ML estimates for real and hypothetical materials (not simulated directly)

Within ML-r²SCAN, magnesium gold fluoride (MgAuF5) (P-1, No. 2) is found to have a me* of 4.6 m_e. Within ML-r²SCAN, magnesium cobalt nickel fluoride (MgCo3Ni2F12) (P21, No. 4) is found to have a me* of 25.3 m_e. Within ML-r²SCAN, GeB4Se7 (Pmn21, No. 31) is found to have a me* of 0.50 m_e. Si8H20N6NiS2 (P-1, No. 2) was studied in ML-r2SCAN+rVV10, where its me* equals 5.3 m_e. Within ML-r2SCAN+rVV10, C10H10K2O8S2 (P21/c, No. 14) is found to have a me* of 4.8 m_e. LiPaS3 (C2/m) was studied in ML-r2SCAN+rVV10, where its me* equals 12.3 m_e. Ga3B3Te6N2 (P-1, No. 2) was studied in ML-r²SCAN, where its me* equals 0.50 m_e. strontium calcium tungsten nitride (Sr2CaWN4) (Fddd, No. 70) was studied in ML-r²SCAN, where its me* equals 0.74 m_e. Sr6Te3SeO2 (C2/m, No. 12) was studied in ML-r2SCAN+rVV10, where its me* equals 0.45 m_e. zinc gallium zirconium nitride (ZnGa2ZrN4) (P3m1, No. 156) was studied in ML-r²SCAN, where its me* equals 0.48 m_e. Within ML-r²SCAN, Cs9Tl2In4Si8Sn4 (Cm, No. 8) is found to have a me* of 1.01 m_e. thallium barium bismuth sulfide (TlBa2BiS5) (Cmc21, No. 36) was studied in ML-r2SCAN+rVV10, where its me* equals 0.32 m_e. Within ML-r²SCAN, Cs2RbNi2F7 (I4/mmm) is found to have a me* of 6.9 m_e. sodium calcium yttrium sulfide (NaCa2YS4) (P-1, No. 2) was studied in ML-r²SCAN, where its me* equals 0.51 m_e. barium calcium magnesium antimonide (BaCaMgSb2) (Cmc21, No. 36) was studied in ML-r2SCAN+rVV10, where its me* equals 0.33 m_e. CdK2GeBr6 (R3, No. 146) was studied in ML-r2SCAN+rVV10, where its me* equals 0.44 m_e. Within ML-r²SCAN, strontium cyanate (SrC2O2N2) (R3c, No. 161) is found to have a me* of 3.9 m_e. In2Te3S2 (C2/m, No. 12) was studied in ML-r2SCAN+rVV10, where its me* equals 0.30 m_e. Within ML-r²SCAN, Sc2BAs3O12 (C2/m, No. 12) is found to have a me* of 1.11 m_e. Within ML-r²SCAN, ordered Cs0.5Rb0.5YW2O8 (P21, No. 4) is found to have a me* of 7.0 m_e. CaTa2S6 (C2/m) was studied in ML-r2SCAN+rVV10, where its me* equals 0.82 m_e. Within ML-r²SCAN, SiO4S (P21/c, No. 14) is found to have a me* of 1.94 m_e. cesium cobalt chloride (Cs3Co2Cl9) (P63/mmc, No. 194) was studied in ML-r2SCAN+rVV10, where its me* equals 12.4 m_e. Within ML-r2SCAN+U, BaGaPoO6 (C2) is found to have a me* of 3.4 m_e.